# Predictions of a model fitted to DFT for known or invented materials (not simulated directly)

When amorphous Ge45Ga5S22Se28 is calculated with ML-r²SCAN+D3 (remark: a learned potential made the glass), the form. energy is -0.2 eV/atom. We ran ML-r2SCAN on Pd/Si(111) and found that its interfacial energy is -4.2 J m-2. When Ca$_{2}$SnSe$_{3}$ (space group P$\bar{3}$m1, no. 164) is calculated with ML-HSE06, the predicted band gap is 1.9 eV. When amorphous Mg$_{13.4}$In$_{10.4}$W$_{6.7}$Sn$_{6.7}$O$_{62.7}$ is calculated with ML-r²SCAN+rVV10 (remark: a learned potential made the glass), the energy of formation from the elements is -2.2 eV/atom. We ran ML-HSE06+SOC on GaAs0.0625Sb0.9375/In0.4375Al0.5625As0.75Sb0.25 on GaAs0.4375Sb0.5625(001) (remark: this method failed a lab check) and found that its valence band lineup (first layer measured from the second layer) is 0.8 eV. When C$_\text{S}$ in PdS (space group P4$_{2}$/m, no. 84) (growth conditions most conducive to defect formation) is calculated with ML-r²SCAN with HSE06 band edges (remark: further charges may be stable), the formation energy with the Fermi level at midgap is 3.6 eV. When amorphous Ta$_{20.3}$Ba$_{10}$Si$_{3}$O$_{66.7}$ is calculated with ML-r²SCAN with HSE06's shift (remark: a learned potential made the glass; this method failed a lab check), the predicted optical band gap E$_{g}$ from the Tauc plot is 5.0 eV. We ran ML-r²SCAN+U on Mn$_{3}$FeAs$_{2}$P$_{2}$O$_{16}$ (space group F$\bar{4}$3m, no. 216) and found that its electron effective mass m* is 2.3 m_0. We ran ML-r2SCAN on CuRu on amorphous Al2O3 (remark: a learned potential made the glass) and found that its unrelaxed work of separation is 1.2 J m-2. When Fe$_\text{Sr}$ in double perovskite Sr$_{2}$FeSbO$_{6}$ (space group P2$_{1}$/c, no. 14) (growth conditions most conducive to defect formation) is calculated with ML-r²SCAN with HSE06 band edges (remark: further charges may be stable), the formation energy with the Fermi level at midgap is 2.0 eV. We ran ML-HSE06+SOC on the junction between Ge$_{0.28125}$Si$_{0.71875}$ and Ge$_{0.03125}$Si$_{0.96875}$, strained to Si$_{0.25}$Ge$_{0.75}$ (001) (remark: this method failed a lab check) and found that its conduction band lineup (second layer measured from the first layer) is -0.2 eV. When Cu$_{2}$CdSiSb$_{2}$S$_{2}$ (space group C2, no. 5) is calculated with ML-r2SCAN, the high-frequency dielectric constant ε$_{∞}$ (r2SCAN) is 12. We ran ML-r2SCAN on HfRhPt (space group P3m1, no. 156) and found that its ħω_p is 4.4 eV. When N on O's site in YScO3 (space group Pnma) is calculated with ML-HSE06 (remark: further charges may be stable), the ε(0/-) − E$_{v}$ is 2.1 eV. When the rhodium zinc boride Rh2ZnB (space group Cmcm) is calculated with ML-r2SCAN, the predicted band gap is 0.0 eV. When Sb(0001) in contact with Mo$_{2}$C(111) (ζ-Fe2N type) is calculated with ML-r²SCAN+rVV10 (remark: this method failed a lab check), the W$_{sep}$ is 2.0 J m-2. We ran ML-RPBE on a (110)-oriented surface of AgGe$_{4}$As$_{3}$ (space group P$\bar{4}$3m, no. 215) and found that its energy of adsorption of HCOO (GGA-RPBE) is -0.9 eV. When the (102) surface of Sc12In3Sn (space group P4/mmm) is calculated with ML-r2SCAN, the surface energy per unit area is 1.3 J m-2. We ran ML-r²SCAN+U on the (010) surface of YIn3Fe4O12 (space group Cc) (from the bulk band edges) and found that its VBM depth below vacuum is 6.4 eV. When H$_\text{i}$ in NaMgB$_{13}$C (space group Ima2, no. 46) is calculated with an ML model of the study of a defect (r²SCAN+rVV10, against HSE06's band edges) (remark: further charges may be stable), the defect formation energy E$_{f}$ (E$_{F}$ at midgap, most favorable chemical potentials) is 1.6 eV. When La$_\text{Sr}$ in Sr$_{3}$SnS$_{4}$ (space group R3m, no. 160) is calculated with ML-HSE06 (remark: further charges may be stable), the ε(+/0) − E$_{v}$ is 1.6 eV. We ran ML-r²SCAN+rVV10 on Ba$_{2}$MgO$_{2}$I$_{2}$ (space group C2/m, no. 12) and found that its valence-band hole effective mass is 2.1 m_0. We ran ML-r2SCAN on La$_{3}$Si$_{2}$O$_{8}$F (space group C2/c, no. 15) and found that its valence-band hole effective mass is 5 m_0. When amorphous Zr$_{22}$Si$_{7.1}$Zn$_{6.4}$O$_{64.5}$ is calculated with ML-r²SCAN+rVV10 (remark: a learned potential made the glass), the energy of formation from the elements is -3.2 eV/atom. When amorphous La$_{17}$Hf$_{9.8}$Zr$_{9.4}$O$_{63.8}$ is calculated with ML-r²SCAN+rVV10 (remark: a learned potential made the glass), the Young's modulus (Y) is 106 GPa. When bilayer InO(OH) is calculated with ML-r²SCAN+rVV10 (remark: this method failed a lab check), the work of separation W$_{sep}$ is 0.69 J m-2. When a (211)-oriented surface of Pd$_{3}$AsTe$_{4}$ (space group I$\bar{4}$2m, no. 121) is calculated with ML-r²SCAN+rVV10, the surface energy per unit area is 0.5 J m-2. When B$_{5}$Pd$_{3}$Au$_{5}$O$_{5}$ (space group P2/m, no. 10) is calculated with ML-r2SCAN, the rigidity modulus is 32 GPa. When Mg[B(OH)$_{4}$]$_{2}$ (space group P$\bar{1}$, no. 2) is calculated with ML-r²SCAN and r²SCAN+rVV10, the high-frequency dielectric constant is 2.4. We ran ML-r2SCAN on NiSi$_{3}$ (space group Pm$\bar{3}$m, no. 221) and found that its ΔE$_{f}$ is 0.0 eV/atom. When ZrOs2 on Cd2SeTe(001) is calculated with ML-r²SCAN with HSE06 band edges (remark: this method failed a lab check), the n-type Schottky barrier height is 0.0 eV. We ran ML-r2SCAN on non-crystalline Si0.63Ta0.33Ti0.04O2.17 (remark: a learned potential made the glass) and found that its form. energy is -2.9 eV/atom.